Machine-learning estimates for materials that may not exist:

compound, symmetry, method, remark, highest phonon wavenumber at q = 0 (without LO–TO splitting) [cm-1]
beta-BiKS2, -, ML-DFT (r2SCAN), without LO-TO splitting, 243
FeGaPtRh, No. 216, ML-DFT (r2SCAN), without LO-TO splitting, 222
Cl5Cs2Pr, No. 148, ML-r2SCAN+rVV10, without LO-TO splitting, 261
Cu(NH3)2CO3, P21/c, ML-r2SCAN+U, without LO-TO splitting, 3687
Co5O6Pa, No. 223, ML-r2SCAN+U, without LO-TO splitting, 677
CeO16Th7, No. 166, ML-DFT (r2SCAN), without LO-TO splitting, 576
Hf5N8Th, No. 212, ML-DFT (r2SCAN), without LO-TO splitting, 749
Ir2Rh, I4/mmm, ML-DFT (r2SCAN), without LO-TO splitting, 207
Mg2Sc3Ti3ZnGa3O18, P2/m, ML-DFT (r2SCAN), without LO-TO splitting, 785
Ag3KS5Sm2, No. 63, ML-r2SCAN+rVV10, without LO-TO splitting, 316
AgGaS4Sn, No. 82, ML-r2SCAN+rVV10, without LO-TO splitting, 369
O4PbZr, No. 88, ML-hybrid DFT (HSE06), without LO-TO splitting, 678
AuN3O5Sr2Zr3, No. 146, ML-hybrid DFT (HSE06), without LO-TO splitting, 821
Al2GeTe, No. 115, ML-HSEsol, without LO-TO splitting, 390
ZnAlPS, R3m, ML-DFT (r2SCAN), without LO-TO splitting, 452
BaF3K, No. 160, ML-DFT (r2SCAN), without LO-TO splitting, 313